Values estimated by a neural network for possibly hypothetical materials (not first-principles results):

- amorphous Al36Y21N33H10 at 2.396 g/cm³: ML-r2SCAN+rVV10 (remark: a learned potential made the glass) modulus of elasticity in tension 151 GPa